Estimates, from a fitted model

Room-temperature ML-estimated band gap of Ba1.8Sr0.2InSbSe5: 1.96 eV

Room-temperature ML-estimated band gap of Sn2TiTe4: 0.27 eV

Room-temperature ML-estimated band gap of NaSrF3: 12.68 eV

Room-temperature ML-estimated band gap of K0.7Cs0.3LiSe: 3.13 eV

Room-temperature ML-estimated band gap of CeSr2H7: 3.18 eV

Room-temperature ML-estimated band gap of Ca0.7Sr0.3O: 6.30 eV